A fitted model's guesses for materials that may not exist

RhAsSe [P2_13] by ML-DFT (r2SCAN) -> electronic permittivity 18.9